This document contains no calculations or measurements, only machine-learned estimates of what each named method would give. Some random noise has been added.

Q: What is the surrogate HSE06 hybrid DFT incremental interstitial binding energy for the Ni interstitial added to a vacancy whose nearest neighbours include three Sb in diamond-cubic Ge (Fd-3m) (remark: all defects neutral)? A: 2.35 eV.
Method: surrogate r2SCAN meta-GGA; property: segregation energy (best interface site versus semiconductor bulk, negative values favour pile-up); structure: a single Be atom replacing Si at the interface that Si(001) forms with a-TaYO4 (remark: an idealized interface; a learned potential made the glass); value: -1.26 eV.
Question: For the interface between CuPd(110) and X1 oxyorthosilicate-structured La2SiO5(-101) containing O at 0.83 monolayer coverage (remark: not checked against measurements), what is the relaxed separation energy per unit area in surrogate r2SCAN meta-GGA? Answer: 0.87 J/m2.
Modelling the Hf_Si–Ni_Si center in silicon (Si) with surrogate HSE06 hybrid DFT, one finds that the E_b for neutral defects (> 0 is attractive) is about 1.5 eV.
With surrogate HSE06 hybrid DFT, the binding energy (positive if they attract) (between neutral defects) for the Ta–B complex (Taᵢ–Bᵢ) in C-type Sc₂O₃ is 0.7 eV.
